Estimated by a model fitted to DFT

## SiC (F-43m), Sn_Si bound to a nearest-neighbour Si vacancy in the +2 charge state, 3C
ML-estimated r2SCAN results
diffusion barrier: 7.27 eV